Within ML-DFT (r2SCAN), HfPd5In2 intermetallic [I4/mmm] is found to have an interband ε2 at 1 eV of 26.1.
Within ML-DFT (r2SCAN), BaNiZn intermetallic [C2/m] is found to have a bulk resistivity times mean free path along the axis where the product is largest of 34.2 ×10⁻¹⁶ Ω m².